# Predictions of a model fitted to DFT for possibly hypothetical materials (not simulated directly)

[ML-DFT-r2SCAN] BGe4Pu2Ru4V in Pmn2_1, (210) surface plane: ΔE_H* (r2SCAN) = -0.83 eV
[ML-BEEF-vdW, on RPBE's structures] GeNb2Se3 in C222_1, (131) surface plane: O adsorption energy (BEEF-vdW) = -0.91 eV
[ML-BEEF-vdW, on RPBE's structures] CTe4Y5 in I4, (100) surface plane: H adsorption energy (BEEF-vdW) = -0.51 eV
[an ML model of the study of adsorption in HSE06+D4 (starting from r2SCAN's structures)] Ge2MgTm2 in P4/mbm, (100) surface plane: HSE06-D4 Ead of H = -1.07 eV
[ML-DFT-r2SCAN] Mn2P7Pt12 in P-6, (10-10) surface plane: ΔE_F* (r2SCAN) = -0.94 eV
[ML-RPBE] Mg2O3V in P-3m1, (10-12) surface plane: energy of adsorption of CO (GGA-RPBE) = -0.89 eV
[ML-DFT-r2SCAN] Ti2Ru3O10 in Cmmm, (100) surface: CO adsorption energy (r2SCAN) = -1.06 eV
[ML-RPBE] AlBi2Ti4 in I4/mcm, (001) surface plane: energy of nitrogen adsorption with the revised Perdew–Burke–Ernzerhof (RPBE) functional = -2.46 eV
[ML-DFT-r2SCAN] Sr4AgGa3 in Pmm2, (100) surface: ΔE_H* (r2SCAN) = -0.63 eV
[ML-DFT-r2SCAN] B15Be4Cl5Sc12 in Pmma, (111) surface plane: OH adsorption energy (r2SCAN) = -2.33 eV
[ML-RPBE] HfCrC in P-62m, (10-11) surface: energy of nitrogen adsorption with the revised Perdew–Burke–Ernzerhof (RPBE) functional = -2.06 eV
[ML-RPBE] Au2O6Rb2Sn in P-3m1, (0001) surface plane: energy of oxygen adsorption with the revised Perdew–Burke–Ernzerhof (RPBE) functional = 3.36 eV
[ML-DFT-r2SCAN] Pd12Sc3Zn in P4/mmm, (001) surface plane: ΔE_H* (r2SCAN) = -0.61 eV
[ML-DFT-r2SCAN] Ag3Ba2Bi14Cd4Ga7 in P3m1, (01-12) surface plane: ΔE_F* (r2SCAN) = -1.22 eV
[an ML model of the study of adsorption in HSE06+D4 (starting from r2SCAN+rVV10's structures)] RbPd9Cu6S2 in P-3, (0001) surface: HSE06-D4 Ead of O = 1.83 eV
[ML-DFT-r2SCAN] Al2GeTa5 in I4/mcm, (301) surface plane: ΔE_O* (r2SCAN) = -3.08 eV
[ML-RPBE] CoSiTi in P4/nmm, (001) surface plane: energy of nitrogen adsorption with the revised Perdew–Burke–Ernzerhof (RPBE) functional = -1.34 eV
[ML-RPBE] Cd2P in Pnma, (210) surface plane: energy of adsorption of CH3 (GGA-RPBE) = 0.92 eV
[ML-RPBE] Cu9LaZn3 in C2/m, (100) surface plane: energy of hydrogen adsorption with the revised Perdew–Burke–Ernzerhof (RPBE) functional = -0.29 eV
[ML-RPBE] CoPt2Sn in I4/mmm, (112) surface plane: energy of adsorption of CH3 (GGA-RPBE) = 0.93 eV
[ML-RPBE] As2Ba6NSe in P2_1/c, (11-1) surface plane: energy of nitrogen adsorption with the revised Perdew–Burke–Ernzerhof (RPBE) functional = -0.16 eV
[ML-RPBE] AsGeMo in P4/nmm, (001) surface plane: energy of hydrogen adsorption with the revised Perdew–Burke–Ernzerhof (RPBE) functional = -0.03 eV
[ML-RPBE] AgMgPt4Si5 in C2/m, (101) surface plane: energy of adsorption of CH3 (GGA-RPBE) = 0.11 eV
[ML-BEEF-vdW, on RPBE's structures] Mo6TaW5 in Immm, (051) surface plane: O adsorption energy (BEEF-vdW) = -1.85 eV
[an ML model of the study of adsorption in HSE06 (starting from r2SCAN's structures)] HfMnRuZr in P4mm, (001) surface plane: Ead of S using HSE06 = -3.61 eV
[ML-RPBE] FeRh (iron rhodium) in P4/mmm, (101) surface plane: energy of nitrogen adsorption with the revised Perdew–Burke–Ernzerhof (RPBE) functional = -0.03 eV
[an ML model of the study of adsorption in HSE06+D4 (starting from r2SCAN's structures)] C13H19Cl2NO in P-1, (001) surface plane: HSE06-D4 Ead of F = 0.99 eV
[ML-RPBE] Hf5Rh6Au in Immm, (100) surface: energy of adsorption of OH (GGA-RPBE) = -1.57 eV
[ML-DFT-r2SCAN] CdCr2O4 (cadmium chromite) in Fd-3m, (331) surface plane: ΔE_H* (r2SCAN) = -0.75 eV
[ML-RPBE] Sc3RhB7 in Cmcm, (111) surface: energy of hydrogen adsorption with the revised Perdew–Burke–Ernzerhof (RPBE) functional = -0.83 eV
[ML-DFT-r2SCAN] LaMnSb in P4/nmm, (001) surface plane: ΔE_F* (r2SCAN) = -2.40 eV
[ML-RPBE] As2Mn2Sc in P4/nmm, (103) surface plane: energy of nitrogen adsorption with the revised Perdew–Burke–Ernzerhof (RPBE) functional = -0.27 eV